Rough figures, taken from calculations and perturbed at random

approximate HSE06 run on α-quartz SiO2, interstitial copper finished: energy of the +2/+1 transition above the valence band top = 1.29 eV
approximate HSE06 run on 4H-SiC, As_Si-V_C pair (remark: at or just beyond a band edge in HSE06) finished: ε(-1/-2) above the valence band maximum = 3.11 eV
approximate HSE06 run on baddeleyite-type HfO2, single Zr atom replacing Hf adjacent to the Si_Hf substitutional defect (remark: some electrons of Si_Hf–Zr_Hf(-2) may be the host's own) finished: position of the -1/-2 level above the VBM = 4.81 eV